Machine-learning estimates, not calculations

{"formula": "Fm-3m Pb(100) on P4/mmm K2PdCl4(201)", "xc": "ML-predicted r²SCAN+rVV10", "remark": "this method failed a lab check: work of separation", "W_sep [J m⁻²]": 0.27}
{"formula": "Mo₃Ge(100) grown on Cu₁₅Si₄(100)", "xc": "ML-predicted r²SCAN+rVV10", "W_sep [J m⁻²]": 3.84}
{"formula": "AlSb(111)B grown on SrMg₂As₂(0001)", "xc": "ML-predicted r²SCAN+rVV10", "W_sep [J m⁻²]": 1.08}
{"formula": "Im-3m Nb(100) on P63/mmc Cr2AlC(0001)", "xc": "ML-predicted r²SCAN+rVV10", "W_sep [J m⁻²]": 4.51}